Estimated by a model fitted to DFT

At the surrogate HSE06 level, S substituting for P and an interstitial Cl atom side by side in zinc-blende InP (remark: shallow levels aren't counted) shows an energy of the +2/0 transition above the valence band top of 0.46 eV.

According to ML-predicted HSE06, the Te_O-Te_O complex in α-quartz SiO2 (remark: shallow levels aren't counted) has a ε(+3/+2) − E_V of 0.22 eV.